## C5H5AgN3O5 [Pnma, #62]
ML-r2SCAN+rVV10 results
estimated least direct gap: 1.62 eV

## Fe6YGe [R3m, #160]
ML-r2SCAN results
net moment: 1.815 μB per atom

## AuSb3Se4 [I4/mmm]
ML-r2SCAN+rVV10 results
states at Fermi level: 0.351 per eV per atom

## BaAu2(SO4)4 [C2/c, #15]
ML-HSE06 results
estimated least direct gap: 3.68 eV

## Ba3Pd8Hg [R3m, #160]
ML-r2SCAN results
interband ε2 (1.5 eV): 22.1

## Sc2Zr3Ge4 [Pnma, #62]
ML-LDA results
Young's modulus: 177 GPa

## Y8Zn8In3Ir [Immm, #71]
ML-r2SCAN results
resistivity times mean free path along worst axis: 44.5 ×10⁻¹⁶ Ω m²

## Cs2ZnMnF6 [Fm-3m, #225]
ML-r2SCAN+U shifted to the HSE06 gap results
direct absorption at 589 nm: 0.0 per μm

## Y2MgRh3P4 [P-4m2, #115]
ML-r2SCAN results
interband ε2 (0.75 eV): 32.4

## MgPd4Zn8 [I4/mmm, #139]
ML-r2SCAN results
absorption of a small sphere in water (700 to 1350 nm): 3.00 μm²/μm³

## W3Se5S [Cmc21]
ML-r2SCAN results
density: 8.67 g/cm³

## N4H12Cl2FeO4 [P21/c]
ML-r2SCAN+rVV10 and HSE06 results
highest polar longitudinal frequency: 3675 cm-1

## Ag2CdZrTeSe3 [Cm, #8], Se-site N
ML-r2SCAN+rVV10 with HSE06 band edges results
remark: further charges may be stable
transition level below conduction band (0/-1): 1.51 eV

## Tl3IBr2 [Immm, #71]
ML-r2SCAN+rVV10 shifted to the HSE06 gap results
efficiency of an ideal solar cell 0.5 μm thick by direct absorption: 7.9 %

## MgTi4Pt [P4/mmm, #123]
ML-r2SCAN results
resistivity times mean free path: 17.0 ×10⁻¹⁶ Ω m²

## PdSi4P4 [P1]
ML-r2SCAN shifted to the HSE06 gap results
estimated onset above band gap: 0.367 eV